Values estimated by a neural network (not first-principles results)

formula & theory & remark & wetting angle [degrees] \\
\hline
W(110)/tetragonal zirconia-type ZrO₂(101) interface & ML-r2SCAN+rVV10 & this method failed a lab check & 120 \\
In(101)/Si-ended Mo₃Si(110) interface & ML-r2SCAN+rVV10 & this method failed a lab check & 0 \\